crystal, space group, theory, result
SiGe (Ge content 65.625%)–Si heterointerface on Si0.75Ge0.25(001), -, ML-HSE06 with spin–orbit coupling, estimated band gap of Si0.34375Ge0.65625 0.79 eV
Al4 N3 Sr1, P4/mmm, ML-r2SCAN, minimum reflectance of the dip 16.0 %
B4 Ca2 Ni5, C2/m, ML-r2SCAN, Ranganathan–Ostoja-Starzewski anisotropy index 0.75
Al1 Cr1 Mn1 Ti1, F-43m, ML-r2SCAN, product of electrical resistivity ρ and carrier mean free path λ 47.1 ×10⁻¹⁶ Ω m²
La6PtAs2S3, C2/m, ML-r2SCAN, cohesive energy E_c including the spin-orbit interaction 5.66 eV/atom
Ge1 S6 Sn1 Ta9, I4mm, ML-r2SCAN, imaginary dielectric function ε_2 (interband only) at 3 eV 12.5
Hg1 K4 O16 Pa4 Sr3, Cc, ML-r2SCAN with spin–orbit coupling, spin-splitting energy ΔE (CB) 4.7 meV
Al1 Ge1 Ir1 Mn2, Pmma, ML-r2SCAN, elastic constant C13 80 GPa